# ML estimates for known or invented materials

Crystal  Symmetry  Case  Functional  Remark  Result
InMg8  C2/m  (101)-oriented surface  ML-GGA-PBEsol  -  γ_surf 0.68 J/m2
Mg2SrAs2  P-3m1  N_As defect, in the growth that favours it most  ML-r2SCAN+rVV10 with HSE06 band edges  further charges may be stable  defect formation enthalpy with the Fermi energy at midgap 1.57 eV
Ag4Ga3ScSe7S  Pnma  -  ML-r2SCAN+D4  -  B0 51.6 GPa
Al0.25Ga0.75As0.8125P0.1875/AlAs1−xPx (x = 0.125) interface, (001) orientation, at the in-plane lattice constant of Al0.0625Ga0.9375As  -  -  ML-HSE06 + spin-orbit coupling  this method failed a lab check  valence band lineup (first layer measured from the second layer) 0.43 eV